Estimates, from a fitted model

Columns: ML-estimated heat of formation [eV/atom]; ML-estimated average volume per atom [Å³]
UCl₄O: -2.0 26.7
U₃MnSO₁₃: -2.8 14.77
SrPuO₃: -3.4 15.48
TbTh₂: -0.06 32.9
KFe(UO₄)₂: -2.9 14.73
LuU₂CuO₈: -3.1 13.27
PoBr2: -0.45 34.0
Na₄Ac₂BeF₁₂: -3.7 13.80
Th₃Sn₂: -0.66 30.2
USn2: -0.33 25.9
UZr2O6: -3.7 12.72
ThHg: -0.38 27.1
NpH₄: -0.39 9.73
Cmcm ThPb2: -0.41 29.1
I4₁/amd PaTi₄: -0.02 19.44
Dy2U3P8: -1.2 19.61
ThNiGe₂: -0.74 18.63
CaUO4: -3.4 13.30
PuGe3: -0.48 19.02
PaTi10Sn6: -0.48 19.24
U₂Si₂Te₁₃: -0.44 31.2
Th₅Ge₃: -0.77 26.9
U3Tl2Fe2W3O24: -2.3 14.44
ThAl₄: -0.35 20.7
USO5: -2.4 14.90